crystal & space group & system & theory & remark & result \\
\hline
rhombohedral MgZnTeO & R3m & - & ML-r²SCAN & - & high-frequency dielectric constant ε$_∞$ (r2SCAN) 5.6 \\
orthorhombic Te$_5$P$_3$(0 1 0) slab & Pnma & - & ML-r²SCAN+rVV10 & - & electron work function 4.7 eV \\
orthorhombic SiO$_2$ & C222$_1$ & Al dopant on a Si site & ML-DD-RSH-CAM & further charges may be stable & (0/-1) thermodynamic transition level above the valence band edge 4.0 eV \\
tetragonal BeZnSi$_2$P$_4$ & I$\bar{4}$ & In dopant on a Be site & ML-HSE06 & further charges may be stable & (+1/0) thermodynamic transition level above the valence band edge 2.0 eV \\
triclinic LiIn(IO$_3$)$_4$ & P$\bar{1}$ & - & ML-r²SCAN+rVV10 & - & hole effective mass m$_h$* 5 m0 \\
monoclinic FeSbTe(0 0 1) slab & P2$_1$/c & - & ML-r²SCAN+rVV10 & - & γ$_{surf}$ 1.0 J/m2 \\
monoclinic MnIn$_4$SeS$_6$ & C2/m & - & ML-r²SCAN+rVV10 & - & electron band mass 0.21 m0 \\
rhombohedral Sn & R$\bar{3}$m & dilute Cu dopant & ML-r²SCAN+rVV10 & - & impurity solution energy relative to its pure element 1.2 eV \\
tetragonal AgZnBeAlSe$_4$ & I$\bar{4}$ & - & ML-HSE06 with spin-orbit coupling where it matters, averaged at 300 K, over all directions & - & HSE06 mean hole effective mass m$_h$* 0.9 m0 \\
tetragonal ordered In$_{0.625}$Ga$_{0.375}$N & P$\bar{4}$ & - & ML-r²SCAN & - & ion-clamped dielectric constant 7.8 \\
a-Si–La–O–N (33.4 at.% Si, 1.8 at.% La, 55.8 at.% O and 9.1 at.% N) & - & - & ML-r²SCAN & a learned potential made the glass & estimated energy gap including band tails 3.7 eV \\
MgRh2Ga5 & Immm & (001) surface & ML-r²SCAN & - & electron work function 3.9 eV \\